gallium lanthanum oxynitride glass (Ga0.68La0.32O0.766N0.49) by ML-r²SCAN+rVV10 (remark: a learned potential made the glass) => density ρ 5.72 g/cm3
Au1 Fr5 H4 (Immm) by ML-r²SCAN => formation enthalpy -0.21 eV per atom
PtSe2(0001) on top of VNi3(001) by ML-r²SCAN+rVV10 (remark: this method failed a lab check) => separation work 2.26 J m⁻²
Ga(010)–CuAlO2(01−12) interface by ML-r²SCAN+rVV10 (remark: this method failed a lab check) => ideal work of separation (W_sep) 0.90 J m⁻²